## Sc2Cu (space group Fm-3m)
ML-DFT-r2SCAN results
elastic stiffness C11: 109 GPa